Estimates, from a fitted model

# ML-estimated Debye temperature θ_D [K]; ML-estimated T_m [K]; ML-estimated thermal conductivity κ [W/(cm K)]; ML-estimated highest Γ-point phonon frequency [cm^-1]
Ti3Al0.63Ga0.37 is 470 1700 0.070 330
SrIr2Si2 is 330 2200 0.315 410
Al2NiSc is 500 1500 0.365 380
Tl3VFe3Bi6S16 is 190 1000 0.0065 380
SmCd4As2Rh is 220 1300 0.089 220
SrCu3Ru4O12 is 500 1500 0.060 650
Lu6Fe23 is 340 1700 0.168 300
CaLaNiO4 is 430 1800 0.0257 650
Ru0.13Rh0.87 is 480 2100 1.18 240
Ba2TbAsO6 (space group C2/m) is 440 2100 0.0300 780
Ce13Er3Co4 is 140 810 0.0085 200
RhZn4 is 330 1100 0.269 260
Ba4Rh3S10 is 250 1400 0.0114 380
Nb6Si5 is 540 2500 0.178 480
La3CuO5 is 340 2100 0.0254 620
GeTePt is 300 1500 0.058 230